Estimated by a model fitted to DFT

[estimated HSE06] β-Si3N4, Ag_Si substitution paired with a V_Si vacancy (remark: shallow levels aren't counted): thermodynamic -6/-7 level above the valence band = 4.22 eV
[ML-predicted HSE06] w-AlN, interstitial carbon beside molybdenum substituting for aluminum (remark: shallow levels aren't counted): transition level above valence band (-1/-2) = 4.68 eV
[ML-HSE06] monoclinic ZrO2, Ge on the Zr sublattice next to interstitial Co (remark: shallow levels aren't counted): position of the +1/-1 level above the VBM = 3.52 eV
[ML-HSE06] BN (F-43m), nearest-neighbor pair of magnesium at a boron site and a hafnium atom occupying a boron site (remark: shallow levels aren't counted): energy of the +1/0 transition above the valence band top = 0.45 eV